Machine-learning estimates, not calculations

crystal, theory, remark, ideal work of separation [J/m2]
PtSn₂(110)/BaAu₂P₄(001), estimated r2SCAN+rVV10, this method failed a lab check: work of separation, 1.2